{"compound": "rhodium boride (Rh5B4)", "space_group": "P63/mmc, hexagonal", "system": "(11-20) face", "method": "ML-r2SCAN+rVV10", "surface energy [J/m²]": 2.5}
{"compound": "amorphous 52.5TeO2-20.6La2O3-22.5TiO2-4.4Al2O3 (mol%)", "method": "ML-r2SCAN", "remark": "a learned potential made the glass", "predicted gap with tail states [eV]": 2.9}
{"compound": "amorphous 65.9HfO2-24.2ZnO-9.9Al2O3 (mol%)", "method": "ML-r2SCAN+rVV10", "remark": "a learned potential made the glass", "formation energy [eV/atom]": -3.3}
{"compound": "Cr (110)/Si3N4 (10−10) (α-silicon nitride structure)", "method": "ML-r2SCAN+rVV10", "remark": "this method failed a lab check", "work of separation [J/m²]": 3.2}
{"compound": "SrSn(BO3)2", "space_group": "Pmc21, orthorhombic", "method": "ML-HSE06", "static dielectric constant": 9}
{"compound": "SbC2N2F5", "space_group": "Cmcm, orthorhombic", "method": "ML-r2SCAN+rVV10", "bulk modulus [GPa]": 14}
{"compound": "Zr2Nb2HgTeRh8", "space_group": "P4mm, tetragonal", "method": "ML-r2SCAN+rVV10", "predicted band gap [eV]": 0.0}
{"compound": "In0.9375Al0.0625As0.9375Sb0.0625/GaSb on In0.5Al0.5Sb(001)", "method": "ML-HSE06+SOC", "remark": "this method failed a lab check", "hole barrier from the first layer into the second [eV]": -0.4}
{"compound": "MgZnH14C8N8", "space_group": "P212121, orthorhombic", "system": "antisite Mg on the N sublattice", "method": "ML-HSE06", "remark": "further charges may be stable", "transition level above valence band (0/-1) [eV]": 4.4}
{"compound": "LaPtO3", "space_group": "P21/m", "method": "ML-HSE06", "mean electron effective mass [electron masses]": 2.4}
{"compound": "La3Mg on top of amorphous ZrO2", "method": "ML-r2SCAN", "remark": "a learned potential made the glass; this method failed a lab check", "effective work function [eV]": 3.6}
{"compound": "tantalum gallium silicide (TaGaSi)", "space_group": "Fdd2, orthorhombic", "system": "neutral Si vacancy, Si-rich chemical potentials", "method": "ML-r2SCAN", "formation energy [eV]": 2.4}